Output of a DFT surrogate for materials that may not exist

According to ML-r²SCAN, Ac3Te (Pnma, orthorhombic) has an estimated VBM–CBM gap of 0.00 eV. At the ML-r²SCAN level, Zn2GaGe2IrRuRh (P3m1, trigonal) shows an estimated VBM–CBM gap of 0.00 eV. At the ML-r²SCAN level, Fr2ZnCdI4F4 (C2/c, monoclinic) shows an estimated VBM–CBM gap of 1.47 eV. At the ML-r²SCAN level, BaMgZn6 (Fd-3m) shows an estimated VBM–CBM gap of 0.00 eV. At the ML-r²SCAN+rVV10 level, LiHoTe2 (R-3m, rhombohedral) (remark: 4f levels left out) shows an estimated VBM–CBM gap of 1.21 eV. According to ML-r²SCAN, Ca17MgNi9Sn9 (I4/mcm, tetragonal) has an estimated VBM–CBM gap of 0.00 eV. According to ML-r²SCAN, TiCu6As4O18 (P21/c) has an estimated VBM–CBM gap of 1.25 eV. According to ML-r²SCAN, Ca2Au2Hg (P4/mbm, tetragonal) has an estimated VBM–CBM gap of 0.00 eV. According to ML-r²SCAN, Gd9Sn13O16F21 (Pnma) has an estimated VBM–CBM gap of 2.54 eV. According to ML-r²SCAN, Co4MnSnGa2 (Fmmm) has an estimated VBM–CBM gap of 0.00 eV. At the ML-r²SCAN+D4 level, Ta8CuAgS16 (P3m1, trigonal) shows an estimated VBM–CBM gap of 0.00 eV. At the ML-r²SCAN+rVV10 level, YMn4In2Pt2Se6S3 (P3m1, trigonal) shows an estimated VBM–CBM gap of 0.04 eV.